formula	symmetry	case	theory	remark	result
KVO2(SO4)·3H2O	P21, #4	-	ML-r2SCAN meta-GGA	-	effective mass of electrons 6.8 m0
film of TiGa3 on 4H-SiC(0001)	-	-	ML-r2SCAN meta-GGA	-	areal energy density of the interface 1.52 J/m^2
PdNi23Co8	P-62m, #189	-	ML-r2SCAN meta-GGA	-	E_f 0.03 eV/atom
MoLi3O4	Pmmn, #59	-	ML-r²SCAN+U	-	E_f -2.21 eV/atom
TlCu2PS4	Pmn21	neutral P vacancy, P-rich	ML-r2SCAN meta-GGA	-	formation energy 3.08 eV
YZn10Pd2	Fmmm	-	ML-r2SCAN meta-GGA	-	E_f -0.34 eV/atom
Tl impurity in Ir at T = 850 K	-	-	ML-r2SCAN meta-GGA	-	Gibbs energy of GB segregation -1.11 eV
film of V3Pt on Si(110)	-	-	ML-r2SCAN meta-GGA	-	areal energy density of the interface 0.44 J/m^2
C5H9N2O8Gd	C2221, #20	-	ML-r²SCAN and r²SCAN+rVV10	-	ε_inf 2.52
Y10Zr2Se8S3	I4/m	(110) surface	ML-r2SCAN meta-GGA	-	surface formation energy 0.70 J/m^2
BaSe	F-43m	-	ML-r²SCAN, quasi-harmonic to first order	-	r2SCAN-calculated average linear thermal expansivity at T = 300 K 5.7 ppm/K
Ga2Rb7Sb5	P21/m, #11	-	ML-r²SCAN+rVV10	-	B0 16.3 GPa
rutile-type IrO2(100) on top of cubic GaP(110)	-	-	ML-r²SCAN+rVV10 with HSE06 band edges	this method failed a lab check	electron injection barrier 1.44 eV
MgS0.875Te0.125/Zn0.75Cd0.1875Mg0.0625Se on Zn0.875Cd0.125Se(001)	-	-	ML-HSE06+SOC	this method failed a lab check	Ev(MgS0.875Te0.125) - Ev(Zn0.75Cd0.1875Mg0.0625Se) -0.59 eV
Rh2CaAs2	I4/mmm, #139	-	ML-r2SCAN meta-GGA	-	E_f -0.83 eV/atom
Sn3In4Al3	Immm, #71	-	ML-r2SCAN meta-GGA	-	unscreened plasma frequency 7.48 eV
1L-BiOBr in contact with Sn(101)	-	-	ML-r²SCAN+rVV10 with HSE06 band edges	this method failed a lab check	electron injection barrier -0.35 eV
fcc platinum	-	dilute Si impurity	ML-r2SCAN meta-GGA	-	ΔH_sol (elemental solute reference) -1.40 eV
orthorhombic PbCl2(001)/monoclinic HfSe3(001)	-	-	ML-r²SCAN+rVV10 with HSE06 band edges	-	Ev(PbCl2) - Ev(HfSe3) -1.39 eV
CdSiN2	R32	-	ML-HSE06 hybrid DFT	-	predicted band-gap energy 2.36 eV
amorphous Ti44Ta27Nb18Hf11 oxide	-	-	ML-r2SCAN meta-GGA	a learned potential made the glass	εs 23.9
amorphous Ca-Hf-O (cation ratio Ca:Hf = 51:49)	-	-	ML-r2SCAN meta-GGA	a learned potential made the glass	εs 15.7
LaScO3/La0.5Bi0.5Sc0.5Lu0.5O3 on La0.5Bi0.5Sc0.5Lu0.5O3(001)	-	-	an ML model of a dielectric-dependent hybrid+SOC	this method failed a lab check	Ev(LaScO3) - Ev(La0.5Bi0.5Sc0.5Lu0.5O3) -0.71 eV
tetragonal Nb5Te4(100) with a hexagonal Ta3AlC2(0001) overlayer	-	-	ML-r²SCAN+rVV10	this method failed a lab check	work of separation per unit area 1.96 J/m^2
CdAg2GeTe2S2 (13-1)	C2, #5	from the bulk band edges	ML-r²SCAN+rVV10	-	ionization energy 5.52 eV
Ga11CuZr	C2/m, #12	-	ML-r2SCAN meta-GGA	-	unscreened plasma frequency 5.81 eV
amorphous La-Hf-O (cation ratio La:Hf = 53:47)	-	-	ML-r²SCAN with HSE06's shift	a learned potential made the glass; this method failed a lab check	predicted Tauc-plot optical bandgap 5.37 eV
interface between TiN(001) and BaO(110) (rock salt structure)	-	-	ML-r²SCAN+rVV10 with HSE06 band edges	-	electron injection barrier -0.05 eV
AlRb3As2	Ibam, #72	-	ML-r²SCAN+rVV10	-	hole mass 1.41 m0
amorphous As34Ge12Te54	-	-	ML-HSE06 hybrid DFT	a learned potential made the glass	predicted bandgap without tail states 1.38 eV
amorphous Al15.9Si13.9Ta4.6Sr4.3O49.1N12.3	-	-	ML-r2SCAN meta-GGA	a learned potential made the glass	predicted Eg (with band tails) 3.25 eV
amorphous silicon-nitrogen-oxygen (39 at.% Si, 57 at.% N and 4 at.% O, mass density 2.690 g cm⁻³)	-	-	ML-r²SCAN+rVV10	a learned potential made the glass	formation energy -1.19 eV/atom